Output of a DFT surrogate for possibly hypothetical materials (not simulated directly).

crystal  space group  case  functional  remark  conduction band minimum below the vacuum level [eV]
Mo2CSiAs4  I-4  (001) slab, from the bulk band edges  ML-r2SCAN  -  4.56
Li3Ba2VN4  C2/c  (100) slab, from the bulk band edges  ML-r2SCAN  -  -0.06
Sm2TeSeS2  Cc  (10-1) slab, from the bulk band edges  ML-HSE06  4f levels left out  4.06
IrSi2O6  C2/c  (110) slab, from the bulk band edges  ML-r2SCAN+U  -  5.75
AgSbO2  Pnma  (102) slab, from the bulk band edges  ML-r2SCAN+rVV10  -  3.39
Cs3Ca2BiO6  Fddd  (001) surface, from the bulk band edges  ML-HSE06  -  0.31
Ag2AlBS4  I-4  (102) slab, from the bulk band edges  ML-r2SCAN  -  3.57
RaCuO2  Cmcm  (110) slab, from the bulk band edges  ML-r2SCAN  -  1.50